Learned estimates of DFT results for real and hypothetical materials.

ML-r2SCAN+rVV10 predicts that ordered Ca2Hf0.5Ti0.5MgS6 (Pm, #6) has a phonon band center of 214 cm⁻¹.
ML-r2SCAN meta-GGA gives FeMnRhS4 (Imma, #74) a phonon band center of 232 cm⁻¹.
ML-r2SCAN meta-GGA gives Ge6N (R-3m) a phonon band center of 229 cm⁻¹.
ML-r2SCAN+rVV10 predicts that KCaBH2O6 (Pm) has a phonon band center of 670 cm⁻¹.
ML-r2SCAN meta-GGA predicts that CdSr2 (P6_3/mmc, #194) has a phonon band center of 73.5 cm⁻¹.
ML-r2SCAN meta-GGA predicts that Ba4FeO8Ta (Cmmm, #65) has a phonon band center of 266 cm⁻¹.
ML-r2SCAN+rVV10 predicts that CdH2 (R-3, #148) has a phonon band center of 709 cm⁻¹.
ML-r2SCAN+U predicts that FeInF6 (R-3) has a phonon band center of 280 cm⁻¹.
ML-r2SCAN+U predicts that Ca12CrO32V7 (P1, #1) has a phonon band center of 368 cm⁻¹.
ML-r2SCAN+U predicts that RhTiTaO6 (F-43m) has a phonon band center of 392 cm⁻¹.
ML-r2SCAN+rVV10 predicts that BrMgSbTe2 (Pnma, #62) has a phonon band center of 119 cm⁻¹.
ML-r2SCAN meta-GGA gives Al3Cu (Pnma, #62) a phonon band center of 219 cm⁻¹.